Estimates for ideal, clean interfaces

R32 Ni3Se2(10-11) on Im-3m Nb(100) was studied in estimated r2SCAN+rVV10, where its work of separation per unit area equals 3.19 J m⁻². Pbcn W2C(010) on R-3 SbI3(01-12) was studied in estimated r2SCAN+rVV10 (remark: this method failed a lab check: work of separation), where its work of separation per unit area equals 2.42 J m⁻².